Estimates for ideal, clean interfaces

Calculations on Pnma PdGe(011) deposited on P-3m1 SrMg2Sb2(10-11) with surrogate r2SCAN+rVV10 (remark: this method failed a lab check: work of separation) yield a work of separation of 1.01 J/m².
With surrogate r2SCAN+rVV10, we obtain for Pm-3n Mo3Ge(100) on Pnnm RuP2(010) (remark: this method failed a lab check: work of separation) a work of separation of 3.41 J/m².
Calculations on pseudobrookite-type Ta3N5(011) covered by W(110) with surrogate r2SCAN+rVV10 (remark: this method failed its lab check) yield a work of separation of 2.56 J/m².
Calculations on P63/mmc Ti2GaN(0001) on Fm-3m Al(100) with surrogate r2SCAN+rVV10 yield a work of separation of 4.11 J/m².
With surrogate r2SCAN+rVV10, we obtain for Fm-3m Cu(111) deposited on R-3m AgScO2(0001) (remark: this method failed a lab check: work of separation) a work of separation of 1.93 J/m².
Calculations on P63/mmc MoTe2(0001) deposited on F-43m SiC(100) with surrogate r2SCAN+rVV10 yield a work of separation of 1.35 J/m².
Calculations on Pnma LaYO3(100) on Pnma CaZrO3(010) with surrogate r2SCAN+rVV10 yield a work of separation of 1.51 J/m².
With surrogate r2SCAN+rVV10, we obtain for R-3m B13C2(0001) deposited on P6422 TaSi2(0001) a work of separation of 3.55 J/m².
With surrogate r2SCAN+rVV10, we obtain for Fm-3m Al(111) deposited on I-42d CuGaTe2(110) (remark: this method failed a lab check: work of separation) a work of separation of 0.77 J/m².
With surrogate r2SCAN+rVV10, we obtain for P-421c Pd4S(100) deposited on P31c Si3N4(10-10) (remark: this method failed a lab check: work of separation) a work of separation of 2.36 J/m².
With surrogate r2SCAN+rVV10, we obtain for Si-terminated W5Si3-type Mo5Si3(110) covered by Fe(110) (remark: this method has passed no lab check, and failed one on pairs that react) a work of separation of 4.54 J/m².
Calculations on Ru(0001) on V2O5(001) (shcherbinaite structure) with surrogate r2SCAN+rVV10 (remark: this method failed a lab check: a work of adhesion's change between two substrates) yield a work of separation of 1.19 J/m².